Compound	Space group	Method	Hole mass [m_e]
PdZn3Yb4Ba4O15	P6_3mc, #186	ML-r²SCAN	10.4
GaLi5F8	P4_332, #212	ML-r²SCAN	18.8
AuCsSe2	P6_422, #181	ML-r2SCAN+rVV10	1.66
In2Ba4Te2S5	P4/mbm, #127	ML-r2SCAN+rVV10	1.26
C14H17N3O4Se	P-1	ML-r2SCAN+rVV10	9.2
Li4VF7	F-43m	ML-r2SCAN+U+rVV10	26.3
VOF3	P4_2/mnm, #136	ML-r2SCAN+rVV10	6.5
InAgSr2P2H2	Pc, #7	ML-r²SCAN	0.52
RbNaTl2I4	P2/m	ML-r2SCAN+rVV10	1.06
MnSrPF	P4/nmm, #129	ML-r²SCAN	0.87
K3Hf2Cu9Te10	P-1	ML-r²SCAN	0.85
Mg2ThSiN4	P3121	ML-r²SCAN	2.13